# Estimates from a network trained on simulations (not calculations)

1. Ag2SrTe2 (#164): ML-r2SCAN and r2SCAN+rVV10 total (electronic + ionic) dielectric constant 12.4
2. Ag2GeMnTe4 (#82): ML-r2SCAN and HSE06 total (electronic + ionic) dielectric constant 11.8
3. Y6Ge2Te5Se8 (P21/c): ML-r2SCAN and r2SCAN+rVV10 total (electronic + ionic) dielectric constant 18.3
4. SnSb4O12 (I4/mmm): ML-DFT (r2SCAN) total (electronic + ionic) dielectric constant 11.6
5. Rb4PbI6 (Pbam): ML-r2SCAN and r2SCAN+rVV10 total (electronic + ionic) dielectric constant 7.6
6. AlO6SbSiSn (#4): ML-r2SCANh total (electronic + ionic) dielectric constant 13.0
7. Cu5Al5O13 (P1): ML-PBEsol+U total (electronic + ionic) dielectric constant 15.9
8. Au2Ba2O5Th (#12): ML-DFT (r2SCAN) total (electronic + ionic) dielectric constant 14.6
9. Sr3Te4Zn (#215): ML-r2SCAN+rVV10 total (electronic + ionic) dielectric constant 7.9
10. CaO12Sm3Ti4 (#6): ML-PBEsol+U total (electronic + ionic) dielectric constant 25.5
11. CaCoAs4O12 (C2/c): ML-r2SCAN+U and HSE06 total (electronic + ionic) dielectric constant 7.6
12. MgNa2SSe3Si (#12): ML-DFT (r2SCAN) total (electronic + ionic) dielectric constant 11.2